Machine-learning estimates, not calculations

| Crystal | Theory | Remark | Work of separation W<sub>sep</sub> [J m⁻²] |
|---|---|---|---|
| triclinic HfZrO<sub>4</sub> (001) [baddeleyite (001)] deposited on K<sub>2</sub>PtS<sub>2</sub> (001) | ML-predicted r2SCAN+rVV10 | - | 0.5 |
| SrMg (110) deposited on Mo<sub>3</sub>Si (110) | ML-predicted r2SCAN+rVV10 | - | 2.28 |
| TbHg (100) deposited on Ba<sub>3</sub>GeO (010) | ML-predicted r2SCAN+rVV10 | this method failed a lab check: work of separation | 1.43 |
| TiB (001) deposited on RuB<sub>2</sub> (100) | ML-predicted r2SCAN+rVV10 | - | 4.41 |
| Fm-3m PbS(100) on R-3m KHoS2(10-14) | ML-predicted r2SCAN+rVV10 | - | 0.89 |
| HfB<sub>12</sub> (100) deposited on triclinic HfZrO<sub>4</sub> (001) [baddeleyite (001)] | ML-predicted r2SCAN+rVV10 | this method failed a lab check: work of separation | 2.5 |
| P42/mcm AgTaF6(001) on P63mc GaN(10-10) | ML-predicted r2SCAN+rVV10 | - | 0.98 |
| P-4m2 AlGaAs2(112) [zincblende (110)] on I-42d ZnSiAs2(110) | ML-predicted r2SCAN+rVV10 | - | 1.82 |